Estimates, from a fitted model

# ML-estimated Debye temperature [K]; ML-estimated melting point [K]; ML-estimated Young's modulus [gigapascals]; ML-estimated thermal conductivity [W/(m K)]; ML-estimated volume per atom [Å³]
VCuO5As = 392 1158 90 2.50 12.08
EuTe3.9Ir2Se0.1 = 166 1451 68 2.88 25.2
Sr2CuTe0.36W0.64O6 = 383 1847 150 2.17 12.47
Li0.3TaSe0.1S1.9 = 260 1630 100 2.52 18.53
Gd3O24Y13 = 457 2547 170 5.8 15.02
MnGe2 = 390 1030 150 10.6 15.04
Co2GaNi (Fm-3m) = 382 1418 170 60 11.63
Sc5As7Pt9 = 237 1509 130 3.47 16.67